Machine-learning estimates, not calculations

With ML-predicted r2SCAN+rVV10, we obtain for MnP-structured PtSi(011) covered by Ce(111) (remark: this method has passed no lab check, and failed one on pairs that react) an interface separation energy of 3.34 J m-2.

Calculations on cubic YH2(111) with a cubic Yb(110) overlayer with ML-predicted r2SCAN+rVV10 yield a work of separation per unit area of 1.12 J m-2.

Calculations on MnP-structured PtSi(210) covered by Co(0001) with ML-predicted r2SCAN+rVV10 (remark: this method has passed no lab check, and failed one on pairs that react) yield an interface separation energy of 2.89 J m-2.

Calculations on rock-salt KF(100) with an orthorhombic LaGaO3(001) overlayer with ML-predicted r2SCAN+rVV10 yield a work of separation per unit area of 0.49 J m-2.

Calculations on tetragonal MgAs4(100) with an orthorhombic ZrGe2(010) overlayer with ML-predicted r2SCAN+rVV10 (remark: this method failed a lab check: work of separation) yield a work of separation per unit area of 1.57 J m-2.

Calculations on rock salt-structured BaO(110) covered by Sc(0001) with ML-predicted r2SCAN+rVV10 (remark: this method failed a lab check: a work of adhesion's change between two substrates) yield an interface separation energy of 2.13 J m-2.

Calculations on wolframite-structured InTaO4(010) covered by TiN(001) with ML-predicted r2SCAN+rVV10 (remark: this method failed a lab check: a work of adhesion's change between two substrates) yield an interface separation energy of 1.39 J m-2.

Calculations on tetragonal SnO2(101) with an orthorhombic AuSn4(001) overlayer with ML-predicted r2SCAN+rVV10 (remark: this method failed a lab check: work of separation) yield a work of separation per unit area of 1.12 J m-2.

Calculations on cubic FeSi(100) with a tetragonal BiOI(001) overlayer with ML-predicted r2SCAN+rVV10 yield a work of separation per unit area of 0.6 J m-2.

With ML-predicted r2SCAN+rVV10, we obtain for A-type sesquioxide-structured La2O3(0001) covered by Al3Sc(111) (remark: this method failed a lab check: a work of adhesion's change between two substrates) an interface separation energy of 1.17 J m-2.

Calculations on I-42d AgAlTe2(101) on F-43m AlSb(110) with ML-predicted r2SCAN+rVV10 yield a work of separation per unit area of 0.64 J m-2.

Calculations on BN(110) (zinc blende type) covered by Cu(001) with ML-predicted r2SCAN+rVV10 (remark: this method failed its lab check) yield an interface separation energy of 1.39 J m-2.

With ML-predicted r2SCAN+rVV10, we obtain for tetragonal CuAlS2(110) with a tetragonal Ba3SiO5(112) overlayer a work of separation per unit area of 1.04 J m-2.

With ML-predicted r2SCAN+rVV10, we obtain for K(110) on Ti-ended Ti3SiC2(0001) (312 MAX structure) (remark: this method has passed no lab check, and failed one on pairs that react) an interface separation energy of 0.83 J m-2.

With ML-predicted r2SCAN+rVV10, we obtain for defect chalcopyrite ZnAl2Se4(001) with a fcc Cu(100) overlayer (remark: this method failed a lab check: work of separation) a work of separation per unit area of 1.31 J m-2.

Calculations on D03 LaMg3(111) with a cubic ZrB12(111) overlayer with ML-predicted r2SCAN+rVV10 yield a work of separation per unit area of 4.23 J m-2.

Calculations on rhombohedral RbDyO2(0001) with an AlB2-type YSi2(10-11) overlayer with ML-predicted r2SCAN+rVV10 (remark: this method failed a lab check: work of separation) yield a work of separation per unit area of 0.29 J m-2.

Calculations on Fm-3m YSb(100) on P4/mmm BaNb4O6(001) with ML-predicted r2SCAN+rVV10 yield a work of separation per unit area of 1.37 J m-2.

Calculations on rhombohedral RbLuSe2(0001) with an orthorhombic SrGd2O4(100) overlayer with ML-predicted r2SCAN+rVV10 yield a work of separation per unit area of 0.93 J m-2.

With ML-predicted r2SCAN+rVV10, we obtain for Fm-3m HfC(100) on Fm-3m SrF2(110) (remark: this method failed a lab check: work of separation) a work of separation per unit area of 0.66 J m-2.

With ML-predicted r2SCAN+rVV10, we obtain for orthorhombic V2B3(010) with a cubic ScPd3(100) overlayer a work of separation per unit area of 3.93 J m-2.

With ML-predicted r2SCAN+rVV10, we obtain for R-3 MnTiO3(01-12) on Pm-3m TlCl(100) a work of separation per unit area of 0.38 J m-2.

With ML-predicted r2SCAN+rVV10, we obtain for rhombohedral NiS(02-21) with a hexagonal TaSi2(10-10) overlayer a work of separation per unit area of 3.06 J m-2.

Calculations on tetragonal Bi2O2Se(103) with a tetragonal Fe2B(211) overlayer with ML-predicted r2SCAN+rVV10 (remark: this method failed a lab check: work of separation) yield a work of separation per unit area of 1.58 J m-2.